Estimated by a model fitted to DFT

We ran ML-estimated r2SCAN+rVV10 on PbBrF(001) (P4/nmm)/SiSe2(110) (Ibam) and found that its work of separation is 0.2 J/m².

We ran ML-estimated r2SCAN+rVV10 on V-terminated cubic perovskite-structured SrVO3(001) covered by Be(0001) (remark: this method has passed no lab check, and failed one on pairs that react) and found that its work of separation is 1.6 J/m².

We ran ML-estimated r2SCAN+rVV10 on MoGe2(001) (Pnma)/SrH2(100) (Pnma) (remark: this method failed a lab check: work of separation) and found that its work of separation is 1.5 J/m².

When P-6m2 MoP(10-10) on Cmcm ZrSi2(021) is calculated with ML-estimated r2SCAN+rVV10, the work of separation is 2.1 J/m².

When NbGe2(0001) (P6222)/Pd2B(101) (Pnnm) is calculated with ML-estimated r2SCAN+rVV10, the work of separation is 2.8 J/m².

We ran ML-estimated r2SCAN+rVV10 on PdSe2(001) (Pbca)/SrSnO3(010) (Pnma) and found that its work of separation is 0.6 J/m².

When C(0001) (P63/mmc)/Ti3O(10-10) (P-31c) is calculated with ML-estimated r2SCAN+rVV10, the work of separation is 1.3 J/m².

We ran ML-estimated r2SCAN+rVV10 on LaScO3(001) (Pnma)/SiS2(010) (Ibam) and found that its work of separation is 0.3 J/m².

We ran ML-estimated r2SCAN+rVV10 on TiRu(100) (Pm-3m)/RbSmSe2(0001) (R-3m) (remark: this method failed a lab check: work of separation) and found that its work of separation is 0.6 J/m².

When K(100) (Im-3m)/BaHCl(001) (P4/nmm) is calculated with ML-estimated r2SCAN+rVV10 (remark: this method failed a lab check: work of separation), the work of separation is 0.2 J/m².

When W2C(010) (Pbcn)/SrAg5(11-21) (P6/mmm) is calculated with ML-estimated r2SCAN+rVV10, the work of separation is 2.7 J/m².

When Mg2V2O7(010) (P-1)/MgBe2N2(0001) (P-3m1) is calculated with ML-estimated r2SCAN+rVV10, the work of separation is 0.7 J/m².

We ran ML-estimated r2SCAN+rVV10 on Cr5B3(001) (I4/mcm)/HfIr3(100) (Pm-3m) and found that its work of separation is 6.9 J/m².

When Ru(0001) (P63/mmc)/GaBO3(10-11) (R-3c) is calculated with ML-estimated r2SCAN+rVV10 (remark: this method failed a lab check: work of separation), the work of separation is 1.1 J/m².

We ran ML-estimated r2SCAN+rVV10 on AgAlTe2(110) (I-42d)/MgI2(0001) (P-3m1) and found that its work of separation is 0.2 J/m².

When delafossite-structured PtCoO2(11−20) covered by Bi(0001) is calculated with ML-estimated r2SCAN+rVV10 (remark: this method has passed no lab check, and failed one on pairs that react), the work of separation is 1.2 J/m².

We ran ML-estimated r2SCAN+rVV10 on Ti2GaN(0001) (P63/mmc)/BiFeO3(11-20) (R3c) (remark: this method failed a lab check: work of separation) and found that its work of separation is 5.1 J/m².

We ran ML-estimated r2SCAN+rVV10 on Tl(0001) on NiSi2(111) (fluorite structure) (remark: this method has passed no lab check, and failed one on pairs that react) and found that its work of separation is 1.2 J/m².

When MgIn2S4(100) (Fd-3m)/YN(100) (Fm-3m) is calculated with ML-estimated r2SCAN+rVV10, the work of separation is 0.6 J/m².

We ran ML-estimated r2SCAN+rVV10 on Co2MnGa(110) (Fm-3m)/GaP(110) (F-43m) (remark: this method failed a lab check: work of separation) and found that its work of separation is 2.2 J/m².

When BaNbO3(100) (Pm-3m)/ScPt(111) (Pm-3m) is calculated with ML-estimated r2SCAN+rVV10, the work of separation is 2.3 J/m².

We ran ML-estimated r2SCAN+rVV10 on Pt2Si(112) (I4/mmm)/Pd7Se4(110) (P21212) and found that its work of separation is 2.5 J/m².

We ran ML-estimated r2SCAN+rVV10 on LaGaO3(100) (Pnma)/Ga2Se3(010) (Cc) and found that its work of separation is 1.1 J/m².

We ran ML-estimated r2SCAN+rVV10 on Mg2Ge(110) (Fm-3m)/KF(100) (Fm-3m) and found that its work of separation is 0.5 J/m².